LiTl(110)/AlAs(110) junction
functional: ML-r2SCAN+rVV10
remark: this method failed a lab check
W_sep: 1.1 J m⁻²

Ca(111)/ZnO(11-20)
functional: ML-r2SCAN+rVV10 with HSE06 band edges
remark: this method failed a lab check
barrier height ΦBn: -0.1 eV

Sr3Mg2CdZn3Sb6 (P31m, no. 157), (11-23) surface plane
functional: ML-r²SCAN
specific surface energy: 0.5 J m⁻²

Si–a-P0.6Hf0.4O2.3 interface
functional: ML-r2SCAN with hybrid band edges
remark: a learned potential made the glass; this method failed a lab check
electron injection barrier: 2.8 eV